Surrogate-model predictions for known or invented materials

When Al$_{10}$MgO$_{16}$ (space group R3m) is calculated with ML-r²SCAN+rVV10, the effective mass of holes is 5 m_0.
We ran ML-r2SCAN on CrSn7O16 (space group Immm) and found that its effective mass of holes is 5 m_0.
We ran ML-r2SCAN on BaCaCr$_2$O$_8$ (space group P-3m1) and found that its effective mass of holes is 2.8 m_0.
We ran ML-r²SCAN, averaged at 300 K, over all directions on Cu3Al7O12 (space group P-31m) and found that its mean hole effective mass m$_h$* is 5 m_0.
When Tl2PF5 (space group Pnma) is calculated with ML-r²SCAN+rVV10, the effective mass of holes is 2.3 m_0.
When KLaF4 (space group Pnma) is calculated with ML-r2SCAN, the effective mass of holes is 11 m_0.
When BeCd$_2$GeP$_6$Sn$_2$ (space group I-4) is calculated with ML-HSE06 with spin-orbit coupling where it matters, averaged at 300 K, over all directions, the HSE06 mean hole effective mass m$_h$* is 0.4 m_0.
When Li2CaNb4O8 (space group R3) is calculated with ML-r2SCAN, the effective mass of holes is 0.9 m_0.